Estimates, from a fitted model

For each compound: ML-estimated volume per atom [Å³]; ML-estimated thermal conductivity [W/(m K)]; ML-estimated melting point [K]; ML-estimated formation enthalpy [eV/atom]; ML-estimated Debye temperature θ_D [kelvins]
Ca2AgSbTe5: 30.7 0.60 1100 -0.82 180
LiAgMoH4O6: 10.94 0.95 636 -1.36 270
Sb2PdO4: 15.94 3.39 1061 -1.28 220
InNdPt intermetallic: 22.5 11.0 1805 -0.99 200
rubidium hafnium selenide Rb4Hf3Se14: 29.7 0.88 1099 -1.12 170
ScH11I2O6: 12.83 1.41 590 -1.24 240
potassium cobalt bromide KCoBr3: 28.5 0.92 743 -1.25 150
SnRu2C5I6O5: 27.4 1.97 637 -0.53 140